Provenance: each value below was estimated by a machine-learned model emulating the named method, and none was calculated or measured. Some random noise has been added.

For the binding energy (cost of moving the two defects far apart, all species neutral) of the nearest-neighbour configuration of Ga on the Si sublattice and the Br_Si substitutional defect in SiGe (F-43m), ML-estimated HSE06 yields about 1.7 eV.
Here the pair stabilization energy (energy saved by combining two neutral defects into a neutral complex) for the Pt_i defect directly beside the Mn-on-B substitution in BN (F-43m) is given by ML-estimated HSE06 as 3.30 eV.
For the interfacial dopant segregation energy of TiAl2 (relaxed from COD 1528043) on Si(001) with one Cu atom in an interstitial position at the interface (remark: an idealized interface), ML-estimated r2SCAN yields about -1.3 eV.
As for one N atom in place of a host Ge atom at the Ti/Ge(001) interface (remark: an idealized interface), the energy of segregation (dopant at the optimal interface site minus dopant in the semiconductor) with ML-estimated r2SCAN comes out at -4.5 eV.
The table lists the ML-estimated HSE06 neutral-pair binding energy for Si (Fd-3m) with Pd substituting for Si sitting right next to a single O interstitial as 0.7 eV.
